Task: estimate the ML-r2SCAN+rVV10 result for Sc₃Si₄Bi₃ (P2₁/c, monoclinic).
Answer: estimated E_gap 0.00 eV

Q: What does ML-DFT-r2SCAN give for La₃Rh₂Pt (P2₁/m, monoclinic)?
A: The estimated E_gap is 0.00 eV.